# Surrogate-model predictions for known or invented materials (not simulated directly)

Calculations on the CdTe₃O₇(011) surface (space group P2₁/c) with ML-r2SCAN yield an ionization potential of 6.26 eV.
With ML-r²SCAN+rVV10, we obtain for NbUSr₄Cs₆Te₁₂ (space group Cm) a predicted band gap of 0.49 eV.
With ML-HSE06, we obtain for MoLaO₃ (space group Pm-3m) a predicted band gap of 1.89 eV.
With ML-r²SCAN+rVV10, we obtain for amorphous Si₁₆P₁₄.₈O₆₉.₁ (remark: a learned potential made the glass) a Young's modulus of 58 GPa.
Calculations on GaCo₈Ca₃O₁₆ (space group Pm) with ML-r²SCAN+U (remark: without LO-TO splitting) yield a highest zone-center phonon of 703 cm-1.
Calculations on amorphous Hf82Te18 oxide with ML-r²SCAN+rVV10 (remark: a learned potential made the glass) yield a density of 8.53 g/cm³.
Calculations on CsAlSeSO8 (space group P-3) with ML-r2SCAN yield an electron effective mass of 0.86 m_e.
Calculations on the Rh₁₂Sc₄P(110) surface (space group Im-3m) with ML-r²SCAN+rVV10 yield a work function of 4.31 eV.
With ML-r2SCAN, we obtain for TaRhPd (space group P63/mmc) a plasma frequency of 3.40 eV.
With ML-r2SCAN, we obtain for Au₂Rh₁₂Ga₃Zn₃₆V₃ (space group P3) a predicted band gap of 0.00 eV.
Calculations on Pb₄SnZr₃Hf₂O₁₆ (space group I2₁2₁2₁) with ML-r2SCAN yield a bulk modulus of 143 GPa.
With ML-HSE06 with spin-orbit coupling, we obtain for Sb₄SiSe₈ (space group F-43m) a predicted band gap of 0.79 eV.
With ML-PBEsol + SOC, we obtain for Ir₃Ru₂Y₂B₄ (space group I4₁/amd) a resistivity at 300 K of 75 μΩ cm.
Calculations on Ir₂InS₄ (space group Fd-3m) with ML-r²SCAN+rVV10 yield a bulk modulus of 117 GPa.
Calculations on the (112) surface of Cu4Au4Ge (space group I4/mmm) with ML-r2SCAN yield a work function of 4.83 eV.
Calculations on monolayer WSi2N4 on Au(111) with ML-r²SCAN+rVV10 with HSE06 band edges (remark: this method failed a lab check) yield an electron barrier of 1.56 eV.